Machine-learning estimates, not calculations

When the SrZrO₃ (001) [Pnma]/Sr₂Ta₂O₇ (010) [Cmcm] interface is calculated with ML-r2SCAN+rVV10, the work of interfacial separation is 1.09 J/m².
When the Te (10-10) [P3₁21]/AgScSe₂ (10-10) [P-3m1] interface is calculated with ML-r2SCAN+rVV10, the work of interfacial separation is 0.29 J/m².
We ran ML-r2SCAN+rVV10 on Cmcm BaZnOS(010) on I-4 ZnAl2Te4(100) and found that its work of interfacial separation is 0.21 J/m².
We ran ML-r2SCAN+rVV10 on the TaN (11-20) [P-6m2]/HfO₂ (110) [Fm-3m] interface (remark: this method failed a lab check: work of separation) and found that its work of interfacial separation is 3.07 J/m².
When the TaB₂ (10-11) [P6/mmm]/SnS₂ (0001) [P-3m1] interface is calculated with ML-r2SCAN+rVV10 (remark: this method failed a lab check: work of separation), the work of interfacial separation is 0.75 J/m².
When the ZrMo₂ (110) [Fd-3m]/CaF₂ (110) [Fm-3m] interface is calculated with ML-r2SCAN+rVV10 (remark: this method failed a lab check: work of separation), the work of interfacial separation is 1.16 J/m².
We ran ML-r2SCAN+rVV10 on Fm-3m HfB12(111) on Pm-3m TmTl(111) and found that its work of interfacial separation is 3.5 J/m².
When the Cu₂CdSiTe₄ (001) [I-42m]/AuBr (001) [P4₂/ncm] interface is calculated with ML-r2SCAN+rVV10, the work of interfacial separation is 0.34 J/m².
We ran ML-r2SCAN+rVV10 on the HfN (100) [Fm-3m]/TaB₂ (10-11) [P6/mmm] interface and found that its work of interfacial separation is 2.27 J/m².
We ran ML-r2SCAN+rVV10 on the Ti₂O (0001) [P-3m1]/B₁₃C₂ (0001) [R-3m] interface and found that its work of interfacial separation is 6.08 J/m².
We ran ML-r2SCAN+rVV10 on the LaCuO₃ (01-12) [R-3c]/Pd (110) [Fm-3m] interface and found that its work of interfacial separation is 2.55 J/m².
We ran ML-r2SCAN+rVV10 on P4/mbm YB4(001) on Pm-3n Cr3Si(100) and found that its work of interfacial separation is 3.98 J/m².
We ran ML-r2SCAN+rVV10 on Pm-3m TiRu(110) on P21/m HfS3(001) (remark: this method failed a lab check: work of separation) and found that its work of interfacial separation is 2.27 J/m².
When the MgB₂ (10-11) [P6/mmm]/Lu₂SiO₅ (10-1) [C2/c] interface is calculated with ML-r2SCAN+rVV10 (remark: this method failed a lab check: work of separation), the work of interfacial separation is 1.19 J/m².
When Cmcm Pd3S(001) on I4/mmm TiAl3(112) is calculated with ML-r2SCAN+rVV10, the work of interfacial separation is 3.11 J/m².
When the InTe (100) [Fm-3m]/Ba₂CaWO₆ (110) [I4/m] interface is calculated with ML-r2SCAN+rVV10 (remark: this method failed a lab check: work of separation), the work of interfacial separation is 0.99 J/m².
When the Pd (111) [Fm-3m]/Bi₂Te₃ (0001) [R-3m] interface is calculated with ML-r2SCAN+rVV10 (remark: this method failed a lab check: work of separation), the work of interfacial separation is 1.64 J/m².
We ran ML-r2SCAN+rVV10 on P63/mmc Hf(0001) on R-3m RbLaO2(10-14) (remark: this method failed a lab check: work of separation) and found that its work of interfacial separation is 1.16 J/m².
When P63/mmc Ho(0001) on F-43m InSb(111)A is calculated with ML-r2SCAN+rVV10 (remark: this method failed a lab check: work of separation), the work of interfacial separation is 2.2 J/m².
When the ZnTiO₃ (0001) [R-3]/CaF₂ (111) [Fm-3m] interface is calculated with ML-r2SCAN+rVV10, the work of interfacial separation is 0.57 J/m².
When the FeNi (100) [P4/mmm]/TiAl₃ (001) [I4/mmm] interface is calculated with ML-r2SCAN+rVV10, the work of interfacial separation is 3.97 J/m².
We ran ML-r2SCAN+rVV10 on the YGe (010) [Cmcm]/AgYTe₂ (100) [P-42₁m] interface (remark: this method failed a lab check: work of separation) and found that its work of interfacial separation is 1.04 J/m².
We ran ML-r2SCAN+rVV10 on the Pt₅Se₄ (001) [P2₁/c]/PtSb (10-10) [P6₃/mmc] interface and found that its work of interfacial separation is 0.92 J/m².
We ran ML-r2SCAN+rVV10 on the PrPt₂ (111) [Fd-3m]/AuSn₄ (010) [Ccce] interface and found that its work of interfacial separation is 2.5 J/m².